VCrGa2 (I4/mmm) by ML-DFT (r2SCAN) → plasma frequency along the direction where it is highest 3.59 eV
Ca11La6N11 (Immm) by ML-DFT (r2SCAN) → plasma frequency along the direction where it is highest 1.97 eV
Zr3Sc2O (Cmmm) by ML-DFT (r2SCAN) → plasma frequency along the direction where it is highest 3.47 eV
BaPd2Zn5 (Immm) by ML-DFT (r2SCAN) → plasma frequency along the direction where it is highest 5.69 eV